Estimated by a model fitted to DFT

| Formula | Symmetry | System | Theory | Result |
|---|---|---|---|---|
| rutile GeO2 | - | nearest-neighbor pair of Sc on the Ge site and P in place of one Ge atom | ML-estimated HSE06 | pair binding energy for a Fermi level at mid-gap 0.74 eV |
| corundum (Al2O3) | - | Cl_O-Be_i pair | ML-HSE06 | stabilization energy of the pair in Cl_O(-1) + Be_i(0) → Cl_O–Be_i(-1) 0.73 eV |
| 4H-SiC | - | nearest-neighbor pair of a Fe_i interstitial and Te at a Si site | ML-predicted HSE06 | reaction energy gain for Te_Si(0) + Fe_i(0) → Te_Si–Fe_i(0) 0.62 eV |
| zinc-blende CdTe | F-43m | Ge on Cd's site next to interstitial F | ML-estimated HSE06 | binding energy (positive if they attract) (Ge_Cd(+2) + F_i(-1) → Ge_Cd–F_i(+1)) 0.81 eV |
| monoclinic ZrO2 | P21/c | Ge on Zr's site next to P on O's site | surrogate HSE06 | energy lowering upon pairing, Ge_Zr(0) + P_O(+7) → Ge_Zr–P_O(+7) 1.47 eV |
| cubic GaAs | - | substitutional Al on the Ga sublattice next to a Ga interstitial | ML-HSE06 | binding energy of the complex formed via Al_Ga(0) + Ga_i(+1) → Al_Ga–Ga_i(+1) 0.18 eV |
| bulk 2H-MoS2 | - | interstitial Cu atom next to a single K interstitial | ML-predicted HSE06 | stabilization energy of the pair in Cu_i(-1) + K_i(+1) → Cu_i–K_i(0) 0.59 eV |
| bixbyite In2O3 | - | complex of Y on the In site and a F_i interstitial | ML-HSE06 | binding energy for all-neutral constituents 0.48 eV |